# Learned estimates of DFT results for materials that may not exist (not simulated directly)

ML-DFT-r2SCAN gives a neutral vacancy on the boron sublattice in Mg8Rh4B (Fd-3m) (B-rich growth conditions) an E_f (unrelaxed) of 1.42 eV. ML-DFT-r2SCAN predicts that a neutral vacancy on the tellurium sublattice in InNi9TeS8 (P4/mmm) (Te-rich growth conditions) has an E_f (unrelaxed) of 1.22 eV. ML-DFT-r2SCAN gives a neutral vacancy on the oxygen sublattice in CaGd4O7 (P-1) (O-rich growth conditions) an E_f (unrelaxed) of 6.8 eV. ML-DFT-r2SCAN predicts that a neutral vacancy on the platinum sublattice in In2PtO2 (I4/mmm) (Pt-rich growth conditions) has an E_f (unrelaxed) of 1.56 eV. ML-r2SCAN+rVV10 predicts that a neutral vacancy on the oxygen sublattice in SeO3 (P21/c) (O-rich growth conditions) has an E_f (unrelaxed) of 1.37 eV. ML-DFT-r2SCAN predicts that a neutral vacancy on the gallium sublattice in ordered In0.5Ga0.5P (Pmc21) (Ga-rich growth conditions) has an E_f (unrelaxed) of 4.85 eV. ML-DFT-r2SCAN predicts that a neutral Ca vacancy in CaInSi (P-6m2) (Ca-rich) has an E_f (unrelaxed) of 2.25 eV. ML-DFT-r2SCAN predicts that a neutral Cr vacancy in SeCr2As2 (I4/mmm) (Cr-rich) has an E_f (unrelaxed) of 1.75 eV. ML-DFT-r2SCAN gives a neutral vacancy on the mercury sublattice in Y4PdHg3 (P4/mmm) (Hg-rich growth conditions) an E_f (unrelaxed) of 1.74 eV. ML-DFT-r2SCAN predicts that a neutral O vacancy in Y2Mg6Ge3B2O18 (R-3m) (O-rich) has an E_f (unrelaxed) of 5.7 eV. ML-DFT-r2SCAN predicts that a neutral vacancy on the magnesium sublattice in YMg3 (Fm-3m) (Mg-rich growth conditions) has an E_f (unrelaxed) of 1.22 eV. ML-DFT-r2SCAN gives a neutral C vacancy in LaAl3C3 (P63/mmc) (C-rich) an E_f (unrelaxed) of 2.14 eV. ML-DFT-r2SCAN predicts that a neutral vacancy on the germanium sublattice in CaRu2Ge2 (I4/mmm) (Ge-rich growth conditions) has an E_f (unrelaxed) of 4.40 eV. ML-DFT-r2SCAN gives a neutral vacancy on the gold sublattice in AcAu2 (P6/mmm) (Au-rich growth conditions) an E_f (unrelaxed) of 1.42 eV. ML-DFT-r2SCAN predicts that a neutral O vacancy in Ca3In2Ge3O12 (Ia-3d) (O-rich) has an E_f (unrelaxed) of 4.87 eV. ML-DFT-r2SCAN predicts that a neutral vacancy on the titanium sublattice in MgTi2Ir3 (P-3m1) (Ti-rich growth conditions) has an E_f (unrelaxed) of 3.13 eV.